Machine-learning estimates, not calculations

Q: What does ML-estimated r²SCAN+rVV10 give for orthorhombic HfSi₂(021) grown on hexagonal Sr(10-10)?
A: The work of separation is 1.96 J m⁻².

Q: What does ML-estimated r²SCAN+rVV10 give for tetragonal Ir₃Si(110) grown on tetragonal MoSi₂(110)?
A: The work of separation is 5.16 J m⁻².

Task: estimate the ML-estimated r²SCAN+rVV10 result for hcp Lu(0001) grown on tetragonal Ti₅Si₄(100).
Answer: work of separation 3.32 J m⁻²

Q: What does ML-estimated r²SCAN+rVV10 give for hexagonal PtSn(10-11) grown on tetragonal Ba₂ZnN₂(101) (remark: this method failed a lab check: work of separation)?
A: The work of separation is 1.71 J m⁻².

Task: estimate the ML-estimated r²SCAN+rVV10 result for tetragonal Hf₃Ge₂(111) grown on δ-ZnCl₂(110) (remark: this method failed a lab check: work of separation).
Answer: work of separation 1.6 J m⁻²

Task: estimate the ML-estimated r²SCAN+rVV10 result for cubic RhSi(110) grown on monoclinic MgV₂O₆(001) (remark: this method failed a lab check: work of separation).
Answer: work of separation 0.84 J m⁻²

Q: What does ML-estimated r²SCAN+rVV10 give for cubic RuAl(100) grown on tetragonal ZrH₂(101)?
A: The work of separation is 4.57 J m⁻².

Q: What does ML-estimated r²SCAN+rVV10 give for P42/mnm TaO2(101) on Pmc21 ScAlN2(100) [wurtzite (11-20)] (remark: this method failed a lab check: work of separation)?
A: The work of separation is 2.79 J m⁻².

Task: estimate the ML-estimated r²SCAN+rVV10 result for hexagonal CdS(11-20) grown on β-PbF₂(110).
Answer: work of separation 0.37 J m⁻²

Q: What does ML-estimated r²SCAN+rVV10 give for bcc Li(110) grown on orthorhombic CaTi₂O₄(021)?
A: The work of separation is 2.09 J m⁻².

Task: estimate the ML-estimated r²SCAN+rVV10 result for orthorhombic NbB(001) grown on rhombohedral BiFeO₃(11-20) (remark: this method failed a lab check: work of separation).
Answer: work of separation 2.98 J m⁻²

Q: What does ML-estimated r²SCAN+rVV10 give for hexagonal Ru(0001) grown on tetragonal LaOF(101) (remark: this method failed a lab check: work of separation)?
A: The work of separation is 1.16 J m⁻².

Q: What does ML-estimated r²SCAN+rVV10 give for tetragonal Nb₄O₅(100) grown on rhombohedral RbHoS₂(11-20) (remark: this method failed a lab check: work of separation)?
A: The work of separation is 1.59 J m⁻².

Q: What does ML-estimated r²SCAN+rVV10 give for Fd-3m CoCr2O4(100) on F-43m GaSb(100)?
A: The work of separation is 1.67 J m⁻².

Task: estimate the ML-estimated r²SCAN+rVV10 result for tetragonal TiAl₃(101) grown on cubic InSb(110) (remark: this method failed a lab check: work of separation).
Answer: work of separation 1.79 J m⁻²

Task: estimate the ML-estimated r²SCAN+rVV10 result for P6/mmm FeSn(20-21) on Pbam Ru5Si3(010).
Answer: work of separation 2.79 J m⁻²

Task: estimate the ML-estimated r²SCAN+rVV10 result for tetragonal TiH₂(101) grown on orthorhombic AlGaN₂(010) [wurtzite (10-10)] (remark: this method failed a lab check: work of separation).
Answer: work of separation 2.41 J m⁻²

Task: estimate the ML-estimated r²SCAN+rVV10 result for the Pt₃Sn(111)–N-terminated TaN(10−12) (tungsten carbide structure) interface (remark: this method has passed no lab check, and failed one on pairs that react).
Answer: work of separation 2.04 J m⁻²

Q: What does ML-estimated r²SCAN+rVV10 give for monoclinic TiO(20-1) grown on cubic YbHg(110)?
A: The work of separation is 1.71 J m⁻².

Task: estimate the ML-estimated r²SCAN+rVV10 result for C15 NdMg₂(100) grown on cubic Fe₃O₄(100).
Answer: work of separation 3.1 J m⁻²

Task: estimate the ML-estimated r²SCAN+rVV10 result for Pm-3m ZrRh3(110) on I-42d CuAlSe2(101) (remark: this method failed a lab check: work of separation).
Answer: work of separation 2.38 J m⁻²

Q: What does ML-estimated r²SCAN+rVV10 give for hexagonal YGa₂(11-20) grown on cubic PbS(111) (remark: this method failed a lab check: work of separation)?
A: The work of separation is 1.12 J m⁻².

Task: estimate the ML-estimated r²SCAN+rVV10 result for tetragonal Hf₂Si(211) grown on fcc Au(100).
Answer: work of separation 3.58 J m⁻²

Task: estimate the ML-estimated r²SCAN+rVV10 result for the Cd(0001)–LiTaO₃(10−10) (lithium niobate type) interface (remark: this method failed a lab check: a work of adhesion's change between two substrates).
Answer: work of separation 0.45 J m⁻²